Neural-network predictions for real and hypothetical materials (not simulated directly)

Compound	Symmetry	Functional	Direct optical absorption onset E_onset at 1 μm⁻¹ [eV]
NaK2PuCl6	R3	ML-r2SCAN+U shifted to the HSE06 gap	5.6
monoclinic Ba2CaO6W	C2/m	ML-r2SCAN shifted to the HSE06 gap	4.7
CsTaS6	Cc	ML-r2SCAN+rVV10 shifted to the HSE06 gap	2.8
C18H18Zn2N2O22	P-1	ML-r2SCAN+rVV10 shifted to the HSE06 gap	3.7